Formula & Symmetry & Theory & Specific heat at constant volume at 298 K [J g⁻¹ K⁻¹] \\
\hline
monoclinic cesium indium selenide CsIn$_5$Se$_8$ & C2/m & ML-r2SCAN & 0.252 \\